tetragonal CuHg2GaS4 (I-4, no. 82) by ML-r2SCAN+rVV10 and r2SCAN -> unsigned hydrostatic piezo coefficient d_h 0.12 pC/N
hexagonal NaNbTe2 (P-6m2, no. 187) by ML-r2SCAN+rVV10 and r2SCAN -> unsigned hydrostatic piezo coefficient d_h 0.30 pC/N
Nb2PS10 (P21212) by ML-r2SCAN+rVV10 and r2SCAN -> unsigned hydrostatic piezo coefficient d_h 0.09 pC/N
trigonal Ca2Y9Al2Bi3O23 (P3m1, no. 156) by ML-r2SCAN meta-GGA -> unsigned hydrostatic piezo coefficient d_h 3.42 pC/N